A fitted model's guesses for possibly hypothetical materials (not calculations):

We ran ML-r²SCAN+rVV10 on monoclinic Nb₂MoTe₆ [#12] and found that its maximum local spin magnetic moment μ_spin within a sphere is 0.79 μ_B.
When tetragonal CaMnRhGe₂ [#119] is calculated with ML-DFT-r2SCAN, the maximum local spin magnetic moment μ_spin within a sphere is 3.51 μ_B.